Machine-learning estimates, not calculations

## Ta(110) on MgTa2O6(101)
ML-predicted r²SCAN+rVV10 results
remark: this method failed a lab check: work of separation
work of separation: 2.2 J/m²

## Ir(111)/Sr-terminated SrZrO3(101) (orthorhombic perovskite type)
ML-predicted r²SCAN+rVV10 results
remark: this method failed a lab check: a work of adhesion's change between two substrates
work of separation: 1.1 J/m²

## Co2FeAl(111) on CaO(100)
ML-predicted r²SCAN+rVV10 results
remark: this method failed a lab check: work of separation
work of separation: 1.5 J/m²

## WTe2(001) on Au(110)
ML-predicted r²SCAN+rVV10 results
work of separation: 0.9 J/m²

## cubic TaN(100) on Li2CeN2(0001)
ML-predicted r²SCAN+rVV10 results
remark: this method failed a lab check: work of separation
work of separation: 1.3 J/m²

## KNbO3(100) on CoO(100)
ML-predicted r²SCAN+rVV10 results
work of separation: 0.6 J/m²

## Y2C(10-14) on PtTe2(0001)
ML-predicted r²SCAN+rVV10 results
work of separation: 1.7 J/m²

## R3m NiS(11-20) on R-3c LaAlO3(01-12)
ML-predicted r²SCAN+rVV10 results
remark: this method failed a lab check: work of separation
work of separation: 1.1 J/m²

## CaTe(100) on AlSb(100)
ML-predicted r²SCAN+rVV10 results
work of separation: 0.8 J/m²

## YSF(0001) on PdSe(100)
ML-predicted r²SCAN+rVV10 results
work of separation: 0.4 J/m²

## Ir(111)/GaPO4(01−12) (berlinite type)
ML-predicted r²SCAN+rVV10 results
remark: this method failed a lab check: a work of adhesion's change between two substrates
work of separation: 1 J/m²

## TbZn(111) on Hf2Si(101)
ML-predicted r²SCAN+rVV10 results
work of separation: 2.8 J/m²

## Rh2P(111) on As2Te3(100)
ML-predicted r²SCAN+rVV10 results
remark: this method failed a lab check: work of separation
work of separation: 1 J/m²

## Ti2O(10-10) on VN(100)
ML-predicted r²SCAN+rVV10 results
work of separation: 4.7 J/m²

## GaSe(0001) [P63/mmc] on LaRhO3(110)
ML-predicted r²SCAN+rVV10 results
work of separation: 0.5 J/m²

## W(110)/BaO-terminated BaSnO3(001) (cubic perovskite type)
ML-predicted r²SCAN+rVV10 results
remark: this method failed a lab check: a work of adhesion's change between two substrates
work of separation: 1.2 J/m²

## Fm-3m DyH2(111) on Pm-3m PrB6(111)
ML-predicted r²SCAN+rVV10 results
work of separation: 1.7 J/m²

## Ir(001)/Al-terminated Nb2AlC(0001) (211 MAX type)
ML-predicted r²SCAN+rVV10 results
remark: this method has passed no lab check, and failed one on pairs that react
work of separation: 5.9 J/m²

## Au(111) on In2Ge2O7(010)
ML-predicted r²SCAN+rVV10 results
remark: this method failed a lab check: work of separation
work of separation: 1 J/m²

## P63/mmc TiSe(10-10) on Pnma BiF3(010)
ML-predicted r²SCAN+rVV10 results
remark: this method failed a lab check: work of separation
work of separation: 0.9 J/m²

## Cu(001)/Ti-terminated Ti5Si3(10−11) (Mn5Si3 type)
ML-predicted r²SCAN+rVV10 results
remark: this method has passed no lab check, and failed one on pairs that react
work of separation: 3.3 J/m²

## ZnRh2O4(100) on PbBrF(001)
ML-predicted r²SCAN+rVV10 results
work of separation: 1 J/m²

## IrO2(100) on P(010)
ML-predicted r²SCAN+rVV10 results
remark: this method failed a lab check: work of separation
work of separation: 2.7 J/m²

## Pm-3n Nb3Sn(110) on Pnma YAlO3(001)
ML-predicted r²SCAN+rVV10 results
remark: this method failed a lab check: work of separation
work of separation: 2.2 J/m²